Predictions of a model fitted to DFT for known or invented materials (not calculations)

We ran ML-r2SCAN+D3 on melt-quenched amorphous As36Sb20Se44 (remark: a learned potential made the glass) and found that its ΔE_form is 0.0 eV/atom.